Learned estimates of DFT results for materials that may not exist:

V3Pt on AlN(0001) by ML-r2SCAN with HSE06 band edges (remark: this method failed a lab check) -> n-type Schottky barrier height 2.61 eV
CrK2IF6 (I4/mmm) by ML-r2SCAN+U -> electron effective mass m* 3.6 m_e